Estimates from a network trained on simulations for real and hypothetical materials (not simulated directly):

La5Ru3In2 in I213 was studied in ML-r²SCAN, where its plasma frequency ωp equals 1.74 eV.
Within an ML model of the study of a defect (r²SCAN, against HSE06's band edges), H_i in Al2B2F2O6Sn in I41/amd (remark: further charges may be stable) is found to have a defect formation energy at mid-gap under the most favorable growth conditions of 1.98 eV.
AlLa2P4Si3 in P-4m2 was studied in ML-r²SCAN, where its compression modulus equals 84 GPa.
Within ML-r²SCAN+rVV10, amorphous La43Zr26Nb24Hf7 oxide (remark: a learned potential made the glass) is found to have an E_form of -3.55 eV atom⁻¹.
non-crystalline 39.9Ta2O5–32.2HfO2–28SiO2 (mol%) was studied in ML-r²SCAN+rVV10 (remark: a learned potential made the glass), where its E_form equals -3.15 eV atom⁻¹.
The (001) surface of CaPdZn2 in Cmcm was studied in ML-r²SCAN, where its r2SCAN-calculated carbon adsorption energy ΔE_C equals 3.39 eV.
Within ML-r²SCAN, Pr2ZnGe4 in Pnma is found to have a ρ(300 K) of 63 uOhm cm.
Within ML-r²SCAN+rVV10, AgNaO2 in P21/c is found to have a CBM effective mass of 1.12 m0.
Within ML-LDA, the (130) surface of CaGa2Zn in Cmcm is found to have a work function of 3.84 eV.
Within ML-r²SCAN, Y6Zn2S3 in C2/m is found to have a formation energy of -1.33 eV atom⁻¹.
Within ML-r²SCAN+rVV10, non-crystalline Sb46Si10Bi4Te40 (remark: a learned potential made the glass) is found to have an elastic modulus (E) of 23.6 GPa.
Within ML-r²SCAN+rVV10, non-crystalline S19Ge13Se68 (remark: a learned potential made the glass) is found to have an E_form of -0.04 eV atom⁻¹.
Within ML-r²SCAN, the (11-20) surface of Al3F in P63/mmc is found to have a work function of 4.07 eV.
Within ML-r²SCAN, the (110) surface of LuYS3 in Cmcm is found to have a valence band maximum below the vacuum level of 6.30 eV.
Neutral V_S in As9Ga9SZn in R3m (in the sulfur-rich limit) was studied in ML-r²SCAN, where its E_form equals 3.56 eV.
the Pd(111)–single-layer GeS interface was studied in ML-r²SCAN+rVV10 with HSE06 band edges (remark: this method failed a lab check), where its electron injection barrier equals 1.07 eV.
an a-Ta0.8Ti0.2O2.4/single-layer WS2 gate stack was studied in ML-r²SCAN with hybrid band edges (remark: a learned potential made the glass; this method failed a lab check), where its ΔEc (Ta0.8Ti0.2O2.4 relative to WS2) equals 0.51 eV.
Al4BiMo4O24Ta3 in Pna21 (calculated at 300 K) was studied in ML-r²SCAN+U, where its isotopically pure κph equals 4.8 W m-1 K-1.
amorphous Zn44Sn27Ga18Hf11 oxide was studied in ML-r²SCAN+rVV10 (remark: a learned potential made the glass), where its elastic modulus (E) equals 116 GPa.
Within ML-r²SCAN+rVV10 with HSE06 band edges, the Ti2CCl2–single-layer WSSe (S side down) interface (remark: this method failed a lab check) is found to have an electron injection barrier of 0.72 eV.
Within ML-r²SCAN, paired Sc-on-Mg and Mg-on-Sc antisites in Mg2O5Sc2 in R3m (charge: 0) is found to have a total energy change on exchanging the positions of two nearby atoms of -0.26 eV.
BGa3LaNbO10 in C2/c was studied in ML-HSE06, on the structure from r²SCAN, where its high-frequency dielectric constant (HSE06) equals 3.65.
Within ML-r²SCAN+U, Al4CoCr3O12 in P-1 is found to have a hole effective mass of 7.5 m0.
Pnma Sb2Se3(101) on Fd-3m Si(111) was studied in ML-r²SCAN+rVV10 with HSE06 band edges, where its valence band offset of Sb2Se3 with respect to Si equals -0.34 eV.
Within ML-HSE, the (11-20) surface of Sr4CrO6 in R-3c (from the bulk band edges) is found to have a valence band maximum below the vacuum level of 3.71 eV.
Within ML-r²SCAN+rVV10 with HSE06 band edges, an AgAlSe2(103) (I-42d)/Ga2O3(10-11) (R-3c) stack is found to have a valence band offset of AgAlSe2 with respect to Ga2O3 of 3.11 eV.
Within ML-r²SCAN+rVV10, neutral Vac_Cs in Cs2CuS4V in Fddd (in the cesium-rich limit) is found to have an E_form of 3.86 eV.
Within ML-r²SCAN, the (112) surface of ZrTaCr in Pnma is found to have a surface energy γ of 2.13 J/m².
Within ML-r²SCAN with hybrid band edges, amorphous Si0.8Zn0.2O1.8 on InGaP2 (remark: a learned potential made the glass; this method failed a lab check) is found to have a ΔEc (Si0.8Zn0.2O1.8 relative to InGaP2) of 2.81 eV.
P4mm BaTiO3(100) on P63/mmc Li3P(10-11), fit 3 was studied in ML-r²SCAN+rVV10 with HSE06 band edges, where its valence band offset of BaTiO3 with respect to Li3P equals -2.78 eV.
InSb0.875P0.125/In0.4375Al0.5625As0.125Sb0.875, strained to GaSb (001) was studied in ML-HSE06 + spin-orbit coupling (remark: this method failed a lab check), where its valence band offset of InP0.125Sb0.875 with respect to In0.4375Al0.5625As0.125Sb0.875 equals 0.37 eV.
HfNi4Sc in F-43m was studied in ML-r²SCAN, where its compression modulus equals 176 GPa.